Estimates from a network trained on simulations for real and hypothetical materials:

Task: estimate the ML-DD-RSH-CAM result for Li incorporated on the Ca sublattice (Li(Ca)) in Ca3BN3 (P4/mmm) (remark: further charges may be stable).
Answer: (0/-1) CTL above the VBM 0.41 eV

Task: estimate the ML-r²SCAN+rVV10 with HSE06 band edges result for P6/mmm BaAg5 (10-10) deposited on F-43m CdS (100) (remark: this method failed a lab check).
Answer: ΦBn 0.14 eV

Task: estimate the ML-r²SCAN+rVV10 with HSE06 band edges result for Fm-3m Na2O(111) on Pn-3m SiC2N4(111).
Answer: VBO (Na2O relative to SiC2N4) 0.93 eV

Task: estimate the ML-r²SCAN+rVV10 with HSE06 band edges result for Pb (111) in contact with AlF3 (10−10) (rhombohedral trifluoride type).
Answer: ΦBn 1.60 eV

Q: What does ML-DFT (r2SCAN) give for Pt2Zr7MgO8 (P1)?
A: The G is 77 GPa.

Task: estimate the ML-r²SCAN with HSE06 band edges result for interstitial Al in MnAl2Ge2Se7 (I-43m) (remark: further charges may be stable).
Answer: (+1/0) CTL above the VBM 1.93 eV

Task: estimate the ML-DFT (r2SCAN) result for glassy HfO2–Al2O3–Y2O3 (88.3 mol% HfO2, 8.9 mol% Al2O3, 2.8 mol% Y2O3) (remark: a learned potential made the glass).
Answer: dielectric constant κ (static) 17.7

Task: estimate the ML-hybrid DFT (HSE06) result for AlTlLiSi2As5 (P21).
Answer: ΔEf -0.27 eV atom⁻¹

Q: What does ML-hybrid DFT (HSE06) give for Hg21H28N2O6 (P1)?
A: The predicted band gap Eg is 1.26 eV.

Task: estimate the ML-r²SCAN+rVV10 result for Th11S12Te10 (I4/mmm).
Answer: G 36.0 GPa

Task: estimate the ML model of the study of a defect (r²SCAN, against HSE06's band edges) result for Cu on Sn's site in ZnSnN2 (Pna21) (remark: further charges may be stable).
Answer: ΔHf of the defect at EF = E_VBM + Eg/2 in its most favorable growth limit 3.77 eV

Task: estimate the ML-HSE06 with spin–orbit coupling result for an In0.75Ga0.25As/Hg0.0625Zn0.875Cd0.0625Se0.4375Te0.5625 heterostructure grown on InP(001) (remark: this method failed a lab check).
Answer: VBO (In0.75Ga0.25As relative to Hg0.0625Zn0.875Cd0.0625Se0.4375Te0.5625) 0.26 eV

Task: estimate the ML-HSE06 with spin–orbit coupling result for an Al0.75Ga0.25As/In0.125Ga0.875As0.25P0.75 heterostructure grown on GaAs(001) (remark: this method failed a lab check).
Answer: VBO (Al0.75Ga0.25As relative to In0.125Ga0.875As0.25P0.75) -0.18 eV

Task: estimate the ML-GW (G₀W₀@HSE06) result for Ga4CdSb4Se (R3m).
Answer: predicted band gap Eg 0.89 eV

Task: estimate the ML-r²SCAN with HSE06 band edges result for N incorporated on the O sublattice (N(O)) in NaK3Cs12Se8O24 (Cc) (remark: further charges may be stable).
Answer: (0/-1) CTL above the VBM 2.60 eV

Task: estimate the ML-r²SCAN+rVV10 result for monolayer HfSe2 on TiN(100).
Answer: work of adhesion W_adh for rigid separation 0.90 J m⁻²

Task: estimate the ML-r²SCAN with HSE06's shift result for glassy In0.78Si0.22O0.64N0.64 (remark: a learned potential made the glass; this method failed a lab check).
Answer: predicted Tauc bandgap Eg 2.06 eV

Q: What does ML-DFT (LDA) give for Hf3As4 (I-43d)?
A: The ΔEf is -0.90 eV atom⁻¹.

Task: estimate the ML-r²SCAN+rVV10 result for monolayer BiOBr on ZrTe2.
Answer: work of adhesion W_adh for rigid separation 0.21 J m⁻²

Task: estimate the ML-r²SCAN+rVV10 result for Cmcm BaPd(010) on F-43m GaSb(110) (remark: this method failed a lab check).
Answer: work of separation per unit area 1.01 J m⁻²

Q: What does ML-r²SCAN+rVV10 give for the Pd (110)–1L SnS interface?
A: The work of adhesion W_adh for rigid separation is 3.01 J m⁻².

Q: What does ML-r²SCAN with HSE06 band edges give for Nb on Sn's site in BeSnAs2 (I-42d) (remark: further charges may be stable)?
A: The (+1/0) CTL above the VBM is 0.21 eV.

Q: What does ML-HSE06 with spin-orbit coupling where it matters, averaged at 300 K, over all directions give for TlTbF4 (P-3c1)?
A: The avg. mh* at the HSE06 level is 1.87 m_0.

Q: What does ML-DFT (r2SCAN) give for a Ru3Au electrode on Al2O3 (remark: a learned potential made the glass)?
A: The work of adhesion Wad for rigid separation is 0.87 J m⁻².